Estimates, from a fitted model

Yes — the room-temperature ML-estimated band gap of HCa₂(PO₃)₅ is 8.52 electron-volts.

Yes — the room-temperature ML-estimated band gap of Sr₃Se₂.₉₅Te₀.₀₅ClO₈ is 4.72 electron-volts.

Yes — the room-temperature ML-estimated band gap of CsHg₉Te₆I₆Cl is 1.54 electron-volts.